Machine-learning estimates, not calculations

monoclinic HfO2, Sr on the Hf sublattice and the Li-on-Hf substitution on neighbouring sites by ML-estimated HSE06 (remark: shallow levels aren't counted) → position of the -3/-5 level above the VBM 2.66 eV
monoclinic ZrO2, germanium on the zirconium site paired with indium in place of one zirconium atom by ML-predicted HSE06 (remark: shallow levels aren't counted) → position of the -1/-3 level above the VBM 3.89 eV
α-Al2O3, first-neighbour pair formed by substitutional Sb on the Al site and a vacant O site by ML-predicted HSE06 (remark: shallow levels aren't counted) → thermodynamic -2/-3 level above the valence band 7.78 eV
4H-SiC in P63mc, Cr in place of one C atom next to a Li atom at an interstitial site by ML-estimated HSE06 (remark: shallow levels aren't counted) → +2/+1 ionization level above the VBM 1.03 eV
argutite (GeO2), sodium interstitial beside copper in place of one germanium atom by ML-HSE06 (remark: shallow levels aren't counted) → thermodynamic -1/-2 level above the valence band 1.81 eV
cubic BN, Ag on B's site next to interstitial C by ML-HSE06 (remark: shallow levels aren't counted) → E(0/-1) − E_VBM 2.6 eV
α-quartz SiO2, Nb on the Si site paired with a Cu interstitial by surrogate HSE06 (remark: shallow levels aren't counted) → transition level above valence band (+3/+2) 0.78 eV
2H-WSe2 in P63/mmc, Al_W-In_W pair by ML-HSE06 (remark: shallow levels aren't counted) → thermodynamic -1/-2 level above the valence band 0.61 eV
diamond (carbon), vanadium interstitial defect next to a substitutional zinc impurity by ML-hybrid DFT (HSE06) (remark: shallow levels aren't counted) → ε(+1/0) − E_v 2.28 eV
Hf0.5Zr0.5O2 in hafnia's polar orthorhombic form, with Hf and Zr in alternate (001) planes, nearest-neighbour configuration of substitutional Sb on the Zr site and the Ga_Hf substitutional defect by estimated HSE06 (remark: shallow levels aren't counted) → transition level above valence band (0/-2) 4.05 eV
cubic GaP, complex of the P-on-Ga substitution and a single Sn atom replacing Ga at nearest-neighbour separation by ML-predicted HSE06 (remark: shallow levels aren't counted) → +3/+2 thermodynamic level (from VBM) 0.63 eV
hafnon, HfSiO4, complex of substitutional La on the Hf sublattice and a V_Si vacancy by surrogate HSE06 (remark: shallow levels aren't counted) → 0/-1 ionization level above the VBM 1.2 eV
alpha-SnO in P4/nmm, Ge substituting for Sn and In at a site normally held by Sn on neighbouring sites by ML-estimated HSE06 (remark: shallow levels aren't counted) → location of ε(0/-1) above the valence band edge 0.08 eV
zinc-blende GaSb, P atom occupying a Ga site beside an O atom occupying a Sb site by surrogate HSE06 (remark: shallow levels aren't counted) → location of ε(0/-1) above the valence band edge 0.6 eV
rhombohedral LaAlO3 in R-3c, empty Al lattice site in the first coordination shell of the Ge_La substitutional defect by ML-HSE06 (remark: shallow levels aren't counted) → transition level above valence band (+1/-2) 1.03 eV
β-Ga2O3 in C2/m, nearest-neighbour pair of Sr at a site normally held by Ga and a single Fe interstitial by surrogate HSE06 (remark: shallow levels aren't counted) → ε(+2/+1) − E_V 0.31 eV
wurtzite GaN, nearest-neighbour pair of Ti at a site normally held by Ga and Sc at a site normally held by Ga by ML-estimated HSE06 (remark: shallow levels aren't counted) → thermodynamic +1/0 level above the valence band 2.85 eV
wurtzite AlN, single N vacancy directly beside substitutional Sn on the Al site by surrogate HSE06 (remark: shallow levels aren't counted) → location of ε(0/-1) above the valence band edge 4.55 eV
zinc-blende SiGe in F-43m, nearest-neighbor pair of Ba substituting for Si and As in place of one Si atom, an ordered alloy by ML-estimated HSE06 (remark: shallow levels aren't counted) → transition level above valence band (+1/0) 0.41 eV
rutile TiO2, C on O's site next to Zn on Ti's site by ML-predicted HSE06 (remark: shallow levels aren't counted) → +6/+4 thermodynamic level (from VBM) 0.41 eV
zinc-blende GaAs, C at an interstitial site and one Li atom in an interstitial position side by side by estimated HSE06 (remark: shallow levels aren't counted) → thermodynamic charge transition level (+1/0) from the valence band 0.74 eV
wurtzite BeO, interstitial Co and Te substituting for O side by side by estimated HSE06 (remark: shallow levels aren't counted) → 0/-1 thermodynamic level (from VBM) 7.44 eV
sinoite (Si2N2O), Ag in place of one Si atom next to an Al_Si substitution by estimated HSE06 (remark: shallow levels aren't counted) → -1/-2 thermodynamic level (from VBM) 1.93 eV
β-Si3N4, Ca in place of one Si atom next to O on the N site by ML-estimated HSE06 (remark: shallow levels aren't counted) → (+1/0) level measured from the valence band maximum 0.64 eV